Estimates, from a fitted model

Columns: ML-estimated highest phonon frequency [cm^-1]; ML-estimated ΔH_f [eV atom⁻¹]; ML-estimated bulk modulus B [GPa]; ML-estimated fusion temperature [K]
Ce16Te10Au3 | 150, -1.3, 53, 1900
BaSrSiO4 | 950, -3.4, 86, 2000
InCa6N5 | 620, -0.9, 80, 1700
HNiO2 (P21/c, #14) | 1700, -1.1, 108, 1100
CdGeN2 | 810, -0.13, 164, 1600
Y2CoBiO6 | 670, -2.6, 132, 1800
YbFe3B4O12 | 1300, -2.5, 169, 1500
EuSiN2 | 890, -1.5, 132, 2000
ZrI0.32Cl3.68 | 400, -1.9, 11.8, 620
AuBi4Rb6Br21 | 200, -1.2, 13.8, 730
GaSe2 (I4/mmm, #139) | 310, -0.61, 28.4, 1100
Ti3Lu2K2O10 | 850, -3.3, 139, 1800
Ce9Tb16F3 (P63/m, #176) | 210, -0.61, 39.0, 1200
PtFeGa4 | 270, -0.37, 129, 1000
NaC8 | 1600, 0.04, 99, 1700
Tl3NbSe4 | 280, -0.58, 24.0, 910
CaZr(GeO3)3 | 910, -2.6, 123, 1800
EuP0.2V0.8O4 | 950, -3.1, 128, 1700
AgV2O5 | 940, -2.0, 87, 1200
NaAsCO | 1800, -0.68, 19.8, 720
NbTi3LiO9 | 890, -3.1, 122, 1700
K2RhC2 | 1900, 0.01, 35.6, 1200
K6Li2Co3W7O28 | 960, -2.2, 73, 1300
Eu2PdC2 | 970, -0.39, 69, 1500